Predictions of a model fitted to DFT (not first-principles results)

- NiCd2F6 (space group P4_2/mnm): ML-r2SCAN+U basal-plane hole effective mass 5 m_0
- B3S3F3 (space group P6_3/m): ML-r2SCAN basal-plane hole effective mass 2.1 m_0